Estimated by a model fitted to DFT

compound & functional & remark & work of separation [J/m²] \\
\hline
P63/mmc V2GaC(0001) on Cmcm AgCuS(001) & ML-r²SCAN+rVV10 & this method failed a lab check: work of separation & 3.37 \\
Fe$_{2}$O$_{3}$(10$\bar{1}$1) (R$\bar{3}$c) with a Sr$_{2}$Si(100) (Pnma) overlayer & ML-r²SCAN+rVV10 & - & 2.59 \\
Pnnm CuSe2(010) on P3121 AlPO4(10-10) & ML-r²SCAN+rVV10 & this method failed a lab check: work of separation & 0.39 \\
MoSi$_{2}$(110) (I4/mmm) with an YSi$_{2}$(103) (I4$_{1}$/amd) overlayer & ML-r²SCAN+rVV10 & - & 2.21 \\
Ge(110) (Fd$\bar{3}$m) with a TiAl$_{3}$(001) (I4/mmm) overlayer & ML-r²SCAN+rVV10 & this method failed a lab check: work of separation & 2.67 \\
P-3m1 Ta2C(10-10) on P42/mnm RuO2(110) & ML-r²SCAN+rVV10 & - & 5.9 \\
CaIn$_{2}$P$_{2}$(0001) (P6$_{3}$/mmc) with a Hf$_{5}$Si$_{3}$(0001) (P6$_{3}$/mcm) overlayer & ML-r²SCAN+rVV10 & this method failed a lab check: work of separation & 2.62 \\
P-421m BaS3(001) on Fd-3m Y2Ti2O7(100) & ML-r²SCAN+rVV10 & - & 0.91 \\
film of CoAl(110) on MgSiN$_{2}$(100) (β-NaFeO2 type) & ML-r²SCAN+rVV10 & this method failed its lab check & 2.15 \\
KCl(100) (Fm$\bar{3}$m) with a Cr$_{2}$O$_{3}$(10$\bar{1}$1) (R$\bar{3}$c) overlayer & ML-r²SCAN+rVV10 & - & 0.51 \\
ZnTe(100) (F$\bar{4}$3m) with a LaSeF(10$\bar{1}$4) (P6$_{3}$/mmc) overlayer & ML-r²SCAN+rVV10 & - & 0.6 \\
Mo(100) (Im$\bar{3}$m) with a V$_{3}$Sb(100) (Pm$\bar{3}$n) overlayer & ML-r²SCAN+rVV10 & - & 4.89 \\
KCl(110) (Fm$\bar{3}$m) with a CoF$_{2}$(110) (P4$_{2}$/mnm) overlayer & ML-r²SCAN+rVV10 & - & 0.48 \\
Pm-3m LaPb3(100) on P63/mmc LiNbO2(0001) & ML-r²SCAN+rVV10 & this method failed a lab check: work of separation & 0.76 \\
NaH(100) (Fm$\bar{3}$m) with a Cu(100) (Fm$\bar{3}$m) overlayer & ML-r²SCAN+rVV10 & this method failed a lab check: work of separation & 0.88 \\
SrGeTeO$_{6}$(11$\bar{2}$2) (P312) with a BaSe$_{3}$(101) (P$\bar{4}$2$_{1}$m) overlayer & ML-r²SCAN+rVV10 & - & 1.03 \\
CaSnO$_{3}$(10$\bar{1}$4) (R$\bar{3}$) with a Pd(100) (Fm$\bar{3}$m) overlayer & ML-r²SCAN+rVV10 & this method failed a lab check: work of separation & 1.5 \\
CaS(100) (Fm$\bar{3}$m) with a SrHfO$_{3}$(101) (Pnma) overlayer & ML-r²SCAN+rVV10 & - & 1.77 \\
SrO(100) (Fm$\bar{3}$m) with a BaZrO$_{3}$(100) (Pm$\bar{3}$m) overlayer & ML-r²SCAN+rVV10 & - & 1.09 \\
BAs(110) (F$\bar{4}$3m) with a Rb$_{2}$CaH$_{4}$(001) (I4/mmm) overlayer & ML-r²SCAN+rVV10 & - & 0.3 \\
PdAs$_{2}$(110) (Pa$\bar{3}$) with a Cr(110) (Im$\bar{3}$m) overlayer & ML-r²SCAN+rVV10 & - & 3.03 \\
Ni(001) on Mo2N(001) (anti-anatase structure) & ML-r²SCAN+rVV10 & this method has passed no lab check, and failed one on pairs that react & 4.01 \\
Fm-3m Ag(110) on P4/nmm NdSF(001) & ML-r²SCAN+rVV10 & this method failed a lab check: work of separation & 0.96 \\
film of La(111) on B-terminated TiB$_{2}$(0001) (aluminium diboride type) & ML-r²SCAN+rVV10 & this method has passed no lab check, and failed one on pairs that react & 4.52 \\
LaCd(100) (Pm$\bar{3}$m) with a NdCd(110) (Pm$\bar{3}$m) overlayer & ML-r²SCAN+rVV10 & - & 1.82 \\
Fd-3m YRh2(110) on Pm-3m FeCo(110) & ML-r²SCAN+rVV10 & - & 3.47 \\
Ag$_{2}$BaGeS$_{4}$(001) (I$\bar{4}$2m) with an AlN(10$\bar{1}$0) (P6$_{3}$mc) overlayer & ML-r²SCAN+rVV10 & - & 1.02 \\
MoSe$_{2}$(0001) (P6$_{3}$/mmc) with a BP(111)B (F$\bar{4}$3m) overlayer & ML-r²SCAN+rVV10 & - & 0.45 \\
AlN(0001)A (P6$_{3}$mc) with a LuMg(111) (Pm$\bar{3}$m) overlayer & ML-r²SCAN+rVV10 & this method failed a lab check: work of separation & 3.83 \\
Cu$_{2}$HgSiTe$_{4}$(001) (I$\bar{4}$2m) with a RbO(001) (Immm) overlayer & ML-r²SCAN+rVV10 & - & 0.3 \\
Fd-3m Si(110) on Pnma LaFeO3(100) & ML-r²SCAN+rVV10 & - & 2.07 \\
film of Bi(0001) on TiO$_{2}$(110) (rutile structure) & ML-r²SCAN+rVV10 & this method failed a lab check: a work of adhesion's change between two substrates & 0.5 \\